ML estimates.

[ML-r2SCAN, quasi-harmonic to first order] Ti10Sc5N18 [C2/m, #12]: mean linear thermal expansion at 300 K by r2SCAN = 9.2 10⁻⁶/K
[ML-r2SCAN, quasi-harmonic to first order] Hf2FeCu2SiS6 [P1]: mean linear thermal expansion at 300 K by r2SCAN = 9.9 10⁻⁶/K